# Machine-learning estimates for materials that may not exist

According to ML-r2SCAN with HSE06's shift, amorphous Si51Al39Mo10 oxide (remark: a learned potential made the glass; this method failed a lab check) has an estimated Tauc-plot optical bandgap of 4.45 eV.
According to ML-r2SCAN with HSE06's shift, In₁₄Ge₅₁Te₁₈Se₁₇ glass (at.%) (remark: a learned potential made the glass; this method failed a lab check) has an estimated Tauc-plot optical bandgap of 0.36 eV.
According to ML-r2SCAN with HSE06's shift, (SiO₂)₀.₅₇₉(MgO)₀.₃₂₈(Y₂O₃)₀.₀₉₃ glass (remark: a learned potential made the glass; this method failed a lab check) has an estimated Tauc-plot optical bandgap of 6.34 eV.
According to ML-r2SCAN with HSE06's shift, Te₆₅S₃₅ glass (at.%) (remark: a learned potential made the glass; this method failed a lab check) has an estimated Tauc-plot optical bandgap of 0.59 eV.
According to ML-r2SCAN with HSE06's shift, amorphous Mo87Y8Sr5 oxynitride with 6% N (remark: a learned potential made the glass; this method failed a lab check) has an estimated Tauc-plot optical bandgap of 3.82 eV.
According to ML-r2SCAN with HSE06's shift, GeO₂–ZnO glass (82 mol% GeO₂, 18 mol% ZnO) (remark: a learned potential made the glass; this method failed a lab check) has an estimated Tauc-plot optical bandgap of 4.11 eV.
According to ML-r2SCAN with HSE06's shift, Si₀.₈₉Mg₀.₁₁O₁.₀₅N₀.₅₆ glass (remark: a learned potential made the glass; this method failed a lab check) has an estimated Tauc-plot optical bandgap of 5.41 eV.
According to ML-r2SCAN with HSE06's shift, (Al₂O₃)₀.₃₇(SrO)₀.₄₆₆(SiO₂)₀.₁₆₄ glass (remark: a learned potential made the glass; this method failed a lab check) has an estimated Tauc-plot optical bandgap of 5.43 eV.
At the ML-r2SCAN with HSE06's shift level, Ga₆Ge₈Te₈₆ glass (at.%) (remark: a learned potential made the glass; this method failed a lab check) shows an estimated Tauc-plot optical bandgap of 0.58 eV.
At the ML-r2SCAN with HSE06's shift level, (Al₂O₃)₀.₅₆₁(MgO)₀.₃₇₄(Ga₂O₃)₀.₀₆₅ glass (remark: a learned potential made the glass; this method failed a lab check) shows an estimated Tauc-plot optical bandgap of 4.82 eV.
At the ML-r2SCAN with HSE06's shift level, amorphous Ga48Hf36Al16 oxide (remark: a learned potential made the glass; this method failed a lab check) shows an estimated Tauc-plot optical bandgap of 4.72 eV.
At the ML-r2SCAN with HSE06's shift level, Ge₅₀As₁₅Te₃₅ glass (at.%) (remark: a learned potential made the glass; this method failed a lab check) shows an estimated Tauc-plot optical bandgap of 0.35 eV.
At the ML-r2SCAN with HSE06's shift level, (In₂O₃)₀.₅₄₅(MgO)₀.₂₆₄(Ga₂O₃)₀.₁₀₇(WO₃)₀.₀₈₃ glass (remark: a learned potential made the glass; this method failed a lab check) shows an estimated Tauc-plot optical bandgap of 2.72 eV.
According to ML-r2SCAN with HSE06's shift, (Al₂O₃)₀.₃₃₃(HfO₂)₀.₄₄(CaO)₀.₂₂₇ glass (remark: a learned potential made the glass; this method failed a lab check) has an estimated Tauc-plot optical bandgap of 5.81 eV.
According to ML-r2SCAN with HSE06's shift, Ge₁₇As₁₁Se₅₂S₂₀ glass (at.%) (remark: a learned potential made the glass; this method failed a lab check) has an estimated Tauc-plot optical bandgap of 1.90 eV.
According to ML-r2SCAN with HSE06's shift, (Al₂O₃)₀.₄₇₁(MgO)₀.₅₂₉ glass (remark: a learned potential made the glass; this method failed a lab check) has an estimated Tauc-plot optical bandgap of 5.02 eV.
At the ML-r2SCAN with HSE06's shift level, (ZrO₂)₀.₇₁(Ta₂O₅)₀.₂₉ glass (remark: a learned potential made the glass; this method failed a lab check) shows an estimated Tauc-plot optical bandgap of 4.81 eV.
According to ML-r2SCAN with HSE06's shift, (Al₂O₃)₀.₆₅₈(Na₂O)₀.₁₄₄(SiO₂)₀.₁₉₈ glass (remark: a learned potential made the glass; this method failed a lab check) has an estimated Tauc-plot optical bandgap of 5.51 eV.
At the ML-r2SCAN with HSE06's shift level, Ga₂₈Al₁₂Se₆₀ glass (at.%) (remark: a learned potential made the glass; this method failed a lab check) shows an estimated Tauc-plot optical bandgap of 2.00 eV.
At the ML-r2SCAN with HSE06's shift level, (HfO₂)₀.₅₆₁(Al₂O₃)₀.₁₉₄(P₂O₅)₀.₁₇₃(Sc₂O₃)₀.₀₇₂ glass (remark: a learned potential made the glass; this method failed a lab check) shows an estimated Tauc-plot optical bandgap of 5.97 eV.
According to ML-r2SCAN with HSE06's shift, amorphous Al70In30 oxide (remark: a learned potential made the glass; this method failed a lab check) has an estimated Tauc-plot optical bandgap of 3.68 eV.
According to ML-r2SCAN with HSE06's shift, As₁₆Te₂₂S₆₂ glass (at.%) (remark: a learned potential made the glass; this method failed a lab check) has an estimated Tauc-plot optical bandgap of 1.23 eV.
According to ML-r2SCAN with HSE06's shift, As₃₆Sb₂₄P₄₀ glass (at.%) (remark: a learned potential made the glass; this method failed a lab check) has an estimated Tauc-plot optical bandgap of 0.58 eV.
At the ML-r2SCAN with HSE06's shift level, amorphous As43Sb21Se36 (remark: a learned potential made the glass; this method failed a lab check) shows an estimated Tauc-plot optical bandgap of 0.98 eV.
At the ML-r2SCAN with HSE06's shift level, amorphous As27Ge27Se46 (remark: a learned potential made the glass; this method failed a lab check) shows an estimated Tauc-plot optical bandgap of 1.21 eV.
According to ML-r2SCAN with HSE06's shift, amorphous Si68Al17Zr15 oxide (remark: a learned potential made the glass; this method failed a lab check) has an estimated Tauc-plot optical bandgap of 5.90 eV.
According to ML-r2SCAN with HSE06's shift, In₇Si₄₄Te₃₁Se₁₈ glass (at.%) (remark: a learned potential made the glass; this method failed a lab check) has an estimated Tauc-plot optical bandgap of 1.25 eV.
At the ML-r2SCAN with HSE06's shift level, Ge₃₄Sb₂₅Te₃₅Se₆ glass (at.%) (remark: a learned potential made the glass; this method failed a lab check) shows an estimated Tauc-plot optical bandgap of 0.38 eV.
At the ML-r2SCAN with HSE06's shift level, amorphous Zr58B22Ge20 oxide (remark: a learned potential made the glass; this method failed a lab check) shows an estimated Tauc-plot optical bandgap of 5.29 eV.
According to ML-r2SCAN with HSE06's shift, amorphous Ta62Mo38 oxide (remark: a learned potential made the glass; this method failed a lab check) has an estimated Tauc-plot optical bandgap of 4.09 eV.
According to ML-r2SCAN with HSE06's shift, In₁₆As₂₁S₆₃ glass (at.%) (remark: a learned potential made the glass; this method failed a lab check) has an estimated Tauc-plot optical bandgap of 2.01 eV.
According to ML-r2SCAN with HSE06's shift, (HfO₂)₀.₄₅₆(La₂O₃)₀.₁₇(TiO₂)₀.₂₂₂(ZrO₂)₀.₁₅₂ glass (remark: a learned potential made the glass; this method failed a lab check) has an estimated Tauc-plot optical bandgap of 4.56 eV.